Estimated by a model fitted to DFT

## Al1 As1, P diffusing interstitially, charge state -1
ML-predicted HSE results
migration barrier: 0.94 eV

## GaP (F-43m), Mn migration by the interstitial mechanism, zinc-blende, charge +1
estimated HSE results
migration barrier: 0.55 eV

## CaF2 (Fm-3m), In migration by the interstitial mechanism, fluorite-type, charge +3
surrogate r²SCAN results
migration barrier: 2.26 eV

## F3 Y1 (Pnma, #62), Sn diffusing interstitially, orthorhombic, charge state 0
surrogate r²SCAN results
migration barrier: 0.75 eV